# Surrogate-model predictions for real and hypothetical materials (not first-principles results)

Formula  Method  Remark  φBn [eV]
Ca2In/SiGe(100) Schottky contact  ML-r²SCAN with HSE06 band edges  this method failed a lab check  0.4
IrSi/Ga2AsSb(110) Schottky contact  ML-r²SCAN with HSE06 band edges  this method failed a lab check  0.1
Ti4P3 on SiGe(110)  ML-r²SCAN with HSE06 band edges  this method failed a lab check  0.6
YPb2 on 6H-SiC(0001)  ML-r²SCAN with HSE06 band edges  this method failed a lab check  1.1
NiZn on Si(001)  ML-r²SCAN with HSE06 band edges  this method failed a lab check  0.5
LaZn on InP(110)  ML-r²SCAN with HSE06 band edges  this method failed a lab check  0.2
Nb3Ir/ZnO(0001) Schottky contact  ML-r²SCAN with HSE06 band edges  this method failed a lab check  -0.7
NbB2/6H-SiC(000-1) Schottky contact  ML-r²SCAN with HSE06 band edges  this method failed a lab check  0.3
MoAl5 on AlSb(001)  ML-r²SCAN with HSE06 band edges  this method failed a lab check  0.9
CuS/ZnSe(001) Schottky contact  ML-r²SCAN with HSE06 band edges  this method failed a lab check  1.6
ScRu/AlGaN2(10-10) Schottky contact  ML-r²SCAN with HSE06 band edges  this method failed a lab check  1.7
Hf5Ga3/c-BN(001) Schottky contact  ML-r²SCAN with HSE06 band edges  this method failed a lab check  3.0
MoB/α-Ga2O3(0001) Schottky contact  ML-r²SCAN with HSE06 band edges  this method failed a lab check  0.6
ScIn3/Ge(111) Schottky contact  ML-r²SCAN with HSE06 band edges  this method failed a lab check  0.4
LaSi/SiGe(100) Schottky contact  ML-r²SCAN with HSE06 band edges  this method failed a lab check  0.4
HfB2 on GaN(10-10)  ML-r²SCAN with HSE06 band edges  this method failed a lab check  0.8
Ir2Si/ZnO(000-1) Schottky contact  ML-r²SCAN with HSE06 band edges  this method failed a lab check  0.1
HfRh3/CdTe(001) Schottky contact  ML-r²SCAN with HSE06 band edges  this method failed a lab check  0.5
AuGa2 on GaN(000-1)  ML-r²SCAN with HSE06 band edges  this method failed a lab check  1.2
Y3Ge5/4H-SiC(0001) Schottky contact  ML-r²SCAN with HSE06 band edges  this method failed a lab check  1.2
HfMo2/GaP(100) Schottky contact  ML-r²SCAN with HSE06 band edges  this method failed a lab check  1.0
Ir2P/3C-SiC(110) Schottky contact  ML-r²SCAN with HSE06 band edges  this method failed a lab check  0.6
La2Ni3/Si(110) Schottky contact  ML-r²SCAN with HSE06 band edges  this method failed a lab check  0.5
TaGe2/β-Ga2O3(001) Schottky contact  ML-r²SCAN with HSE06 band edges  this method failed a lab check  0.5